Output of a DFT surrogate for known or invented materials:

ML-r²SCAN predicts that Ca3Pd2Sb3 [Cmcm] has a cohesive energy of 3.82 eV per atom.